## a-(La2O3)0.383(Al2O3)0.158(SiO2)0.333(Sc2O3)0.125
ML-HSE06 results
remark: a learned potential made the glass
estimated gap with tail states: 5.4 eV

## amorphous 37La2O3-63SiO2 (mol%)
ML-r2SCAN results
remark: a learned potential made the glass
estimated gap with tail states: 4.5 eV

## a-Ga0.57Al0.43O0.965N0.357
ML-HSE06 results
remark: a learned potential made the glass
estimated gap with tail states: 3.5 eV

## amorphous As66La21Sr13 oxide
ML-HSE06 results
remark: a learned potential made the glass
estimated gap with tail states: 4.8 eV

## a-Ge27As13Te21Se39 (at.%)
ML-HSE06 results
remark: a learned potential made the glass
estimated gap without tail states: 1.7 eV

## amorphous Si23Ge8Ga13S46Se10
ML-HSE06 results
remark: a learned potential made the glass
estimated gap without tail states: 2.7 eV

## amorphous As64Mg36 oxide
ML-HSE06 results
remark: a learned potential made the glass
estimated gap with tail states: 4.5 eV

## a-Si0.54Ta0.28Y0.18O1.112N0.625
ML-r2SCAN results
remark: a learned potential made the glass
estimated gap with tail states: 2.7 eV